According to ML-TASK, In3Sc9O17 [Pnma] has an estimated energy band gap of 2.8 eV.
At the ML-r2SCAN level, the (101) surface plane of SrSb2Te4 [P21/c] shows a γ_surf of 0.2 J/m2.